Estimated by a model fitted to DFT

With surrogate HSE, we obtain for the complex formed by a N-on-S substitution and a missing Zn atom (NS–VZn) in zincblende zinc sulfide (F-43m, #216) a complex binding energy (positive means attraction) for (N(S)-v(Zn))′ formed from N(S)′ + v(Zn)× of 0.42 eV.
Calculations on Ga on Si's site next to Zn on Si's site in α-quartz SiO2 (P3221) with surrogate HSE yield a complex binding energy (positive means attraction) for (Ga(Si)-Zn(Si))′′ formed from Ga(Si)′ + Zn(Si)′ of -0.27 eV.
Calculations on the complex formed by an In-on-Si substitution and a Na-on-Si substitution (InSi–NaSi) in hafnon (hafnium silicate) with estimated HSE yield a complex binding energy (positive means attraction) for (In(Si)-Na(Si))•• formed from In(Si)× + Na(Si)•• of 0.52 eV.
Calculations on the complex formed by an In-on-Hf substitution and a Nb-on-Hf substitution (InHf–NbHf) in monoclinic hafnium oxide with estimated HSE yield a complex binding energy (positive means attraction) for (In(Hf)-Nb(Hf))× formed from In(Hf)′ + Nb(Hf)• of 0.34 eV.
Calculations on the complex formed by a Se-on-O substitution and a missing Sc atom (SeO–VSc) in cubic scandium oxide (Ia-3, #206) with ML-predicted HSE yield a complex binding energy (positive means attraction) for (Se(O)-v(Sc))× formed from Se(O)× + v(Sc)× of 4.34 eV.
With ML-predicted HSE, we obtain for the complex formed by a C-on-Ga substitution and a Re-on-Ga substitution (CGa–ReGa) in GaN (gallium nitride) a complex binding energy (positive means attraction) for (C(Ga)-Re(Ga))•• formed from C(Ga)• + Re(Ga)• of 0.26 eV.
With ML-estimated HSE, we obtain for the complex formed by a Ga-on-W substitution and a Lu-on-W substitution (GaW–LuW) in 2H-tungsten diselenide (P63/mmc, #194) a complex binding energy (positive means attraction) for (Ga(W)-Lu(W))′ formed from Ga(W)′ + Lu(W)× of 0.83 eV.
With estimated HSE, we obtain for the complex formed by a Se-on-N substitution and interstitial N (Se(N)–N(i)) in sinoite (disilicon dinitride oxide) a complex binding energy (positive means attraction) for (Se(N)-N(i))′′ formed from Se(N)′ + N(i)′ of 2.84 eV.
With ML-predicted HSE, we obtain for the complex formed by a B-on-C substitution and a Mg-on-Si substitution (BC–MgSi) in 4H-silicon carbide a complex binding energy (positive means attraction) for (B(C)-Mg(Si))′ formed from B(C)′ + Mg(Si)× of 1.14 eV.
Calculations on the complex formed by an Al-on-Ga substitution and a Ni-on-Ga substitution (AlGa–NiGa) in CuAu-I ordered InGaAs2 (P-4m2, #115) (an ordered alloy) with ML-predicted HSE yield a complex binding energy (positive means attraction) for (Al(Ga)-Ni(Ga))′ formed from Al(Ga)× + Ni(Ga)′ of -0.04 eV.
Calculations on the complex formed by a La-on-Zn substitution and a Mn-on-Zn substitution (LaZn–MnZn) in InGaZnO4 (IGZO) (P2/m, #10) (an ordered alloy) with estimated HSE yield a complex binding energy (positive means attraction) for (La(Zn)-Mn(Zn))• formed from La(Zn)• + Mn(Zn)× of 0.12 eV.
Calculations on the complex formed by Pd on a lattice site and a F interstitial defect (Pd(Si)–F(i)) in Si (silicon) with ML-estimated HSE yield a complex binding energy (positive means attraction) for (Pd(Si)-F(i))× formed from Pd(Si)′ + F(i)• of 1.05 eV.
Calculations on the complex formed by a Ga antisite on the O site and a Li interstitial defect (Ga(O)–Li(i)) in monoclinic gallium oxide with ML-estimated HSE yield a complex binding energy (positive means attraction) for (Ga(O)-Li(i))•••• formed from Ga(O)••• + Li(i)• of -0.87 eV.
With ML-predicted HSE, we obtain for the complex formed by a K interstitial defect and a Mn interstitial defect (K(i)–Mn(i)) in ZnO (zinc oxide) a complex binding energy (positive means attraction) for (K(i)-Mn(i))•••• formed from K(i)• + Mn(i)••• of -1.13 eV.
Calculations on the complex formed by a Zn-on-Ga substitution and a N interstitial defect (Zn(Ga)–N(i)) in GaAs (gallium arsenide) with ML-estimated HSE yield a complex binding energy (positive means attraction) for (Zn(Ga)-N(i))′′ formed from Zn(Ga)′ + N(i)′ of -0.29 eV.
Calculations on the complex formed by Co on a lattice site and Ga on a lattice site (CoGe–GaGe) in Ge (germanium) with surrogate HSE yield a complex binding energy (positive means attraction) for neutral defects of 0.24 eV.
With ML-HSE, we obtain for the complex formed by an O-on-Sb substitution and a Si-on-Sb substitution (OSb–SiSb) in GaSb (gallium antimonide) a complex binding energy (positive means attraction) for (O(Sb)-Si(Sb))′′ formed from O(Sb)′ + Si(Sb)′ of -0.08 eV.
Calculations on Ge on Ca's site next to Nb on Ca's site in CaF2 (Fm-3m) with ML-estimated HSE yield a complex binding energy (positive means attraction) for neutral defects of 0.92 eV.
With ML-HSE, we obtain for the complex formed by a Si-on-Al substitution and a Cr interstitial defect (Si(Al)–Cr(i)) in α-alumina (R-3c, #167) a complex binding energy (positive means attraction) for Fermi energy at the conduction band edge of 1.64 eV.
With ML-HSE, we obtain for the complex formed by a Nb-on-B substitution and a Nb-on-B substitution (NbB–NbB) in cubic boron arsenide a complex binding energy (positive means attraction) for Fermi energy at mid-gap of 0.31 eV.
With ML-HSE, we obtain for the complex formed by a Sn-on-W substitution and an O interstitial defect (Sn(W)–O(i)) in 2H-tungsten disulfide (P63/mmc, #194) a complex binding energy (positive means attraction) for (Sn(W)-O(i))′ formed from Sn(W)′ + O(i)× of 0.1 eV.
With ML-predicted HSE, we obtain for the complex formed by a B-on-Sn substitution and a S-on-O substitution (BSn–SO) in tetragonal tin monoxide a complex binding energy (positive means attraction) for (B(Sn)-S(O))′ formed from B(Sn)′ + S(O)× of 0.52 eV.
With ML-estimated HSE, we obtain for Ba on Zr's site next to La on Zr's site in monoclinic ZrO2 (P21/c) a complex binding energy (positive means attraction) for (Ba(Zr)-La(Zr))′ formed from Ba(Zr)× + La(Zr)′ of 0.48 eV.
With ML-HSE, we obtain for Fe on Al's site next to Si on Al's site in wurtzite AlN (P63mc) a complex binding energy (positive means attraction) for (Fe(Al)-Si(Al))× formed from Fe(Al)′ + Si(Al)• of 0.7 eV.
With ML-predicted HSE, we obtain for the complex formed by a Ga-on-Ge substitution and a Zn-on-Ge substitution (GaGe–ZnGe) in rutile germanium dioxide a complex binding energy (positive means attraction) for (Ga(Ge)-Zn(Ge))× formed from Ga(Ge)′ + Zn(Ge)• of 0.67 eV.
With surrogate HSE, we obtain for the complex formed by a Ge-on-La substitution and a Hf-on-La substitution (GeLa–HfLa) in rhombohedral perovskite lanthanum aluminate a complex binding energy (positive means attraction) for Fermi energy at the conduction band edge of 0.47 eV.
With ML-predicted HSE, we obtain for Br on Ge's site next to Mg on Ge's site in zinc-blende SiGe (F-43m) (an ordered alloy) a complex binding energy (positive means attraction) for Fermi energy at mid-gap of 1.45 eV.
With ML-HSE, we obtain for the complex formed by a Ca-on-Zr substitution and a Cu interstitial defect (Ca(Zr)–Cu(i)) in zircon-type ZrSiO4 a complex binding energy (positive means attraction) for (Ca(Zr)-Cu(i))• formed from Ca(Zr)′ + Cu(i)•• of 2.24 eV.
Calculations on the complex formed by an Al-on-In substitution and a Cr interstitial defect (Al(In)–Cr(i)) in bixbyite indium oxide (Ia-3, #206) with ML-predicted HSE yield a complex binding energy (positive means attraction) for neutral defects of 0.4 eV.
With surrogate HSE, we obtain for the complex formed by a C-on-Mg substitution and a Na-on-Mg substitution (CMg–NaMg) in MgO (magnesium oxide) a complex binding energy (positive means attraction) for (C(Mg)-Na(Mg))′′ formed from C(Mg)′ + Na(Mg)′ of 0 eV.
Calculations on the complex formed by an Al-on-Si substitution and a Cr interstitial defect (Al(Si)–Cr(i)) in β-silicon nitride (P63/m, #176) with estimated HSE yield a complex binding energy (positive means attraction) for (Al(Si)-Cr(i))• formed from Al(Si)′ + Cr(i)•• of 1.65 eV.
Calculations on the complex formed by a F-on-P substitution and a Cl interstitial defect (F(P)–Cl(i)) in InP (indium phosphide) with ML-estimated HSE yield a complex binding energy (positive means attraction) for (F(P)-Cl(i))• formed from F(P)•• + Cl(i)′ of 2.14 eV.